Within ML-DFT (r2SCAN), Cs2HgP4O12 in P21/c is found to have an average electron effective mass of 1.0 m0. Within ML-r²SCAN+rVV10 with HSE06 band edges, Al on Ge's site in GeS in Pnma (remark: further charges may be stable) is found to have a (0/1-) CTL above the VBM of 1.0 eV. Y3MgCrS7 in P63 was studied in ML-hybrid DFT (HSE06), where its ε_inf equals 6.5. a-HfSiO4 with a Sb3Ag overlayer was studied in ML-DFT (r2SCAN) (remark: a learned potential made the glass; this method failed a lab check), where its effective metal work function equals 4.6 eV. ZnV4O11 in Cm was studied in ML-hybrid DFT (HSE06), where its ε_inf equals 4.8. the Y3IrSn (130) surface in Cmcm was studied in ML-DFT (LDA), where its vacuum work function equals 3.6 eV. Interstitial Ga in Ga4S4 in P21/c was studied in an ML model of the study of a defect (r²SCAN+rVV10, against HSE06's band edges) (remark: further charges may be stable), where its defect formation energy at mid-gap under the most favorable growth conditions equals 1.7 eV. Within ML-DFT (r2SCAN), non-crystalline Y0.68Si0.18Ti0.14O1.66 (remark: a learned potential made the glass) is found to have a static dielectric constant of 17. amorphous Ge44Sb28Se28 was studied in ML-r²SCAN+D3 (remark: a learned potential made the glass), where its ΔE_form equals 0.0 eV/atom. amorphous Al74Mg26 oxide was studied in ML-DFT (r2SCAN) (remark: a learned potential made the glass), where its static dielectric constant equals 9. Within ML-r²SCAN+rVV10 with HSE06 band edges, ML GeS on an AuAl2(111) electrode (remark: this method failed a lab check) is found to have a Φ_Bn of 1.0 eV. I41/amd Mo2N(100) on Fm-3m CdF2(110), fit 3 was studied in ML-r²SCAN+rVV10 with HSE06 band edges (remark: this method failed a lab check), where its Φ_Bn equals 0.1 eV.